Estimates, from a fitted model

Columns: ML-estimated atomic volume [Å³]; ML-estimated θ_D [kelvin]
Na3SiH6PbOF5 (Pnma) is 11.74, 288
Eu5V3S5.95Se0.05O7 is 15.78, 326
TlZnC3NO4 is 15.14, 247
RbHfLiTe3 is 32.0, 147
KNdAl4P4O18 is 13.23, 513
Ni5Te4S12Cl2 is 20.7, 258
Ce3Cd13Ir4 is 21.3, 191
Br10Cs4ORu2 (Pbca) is 34.8, 108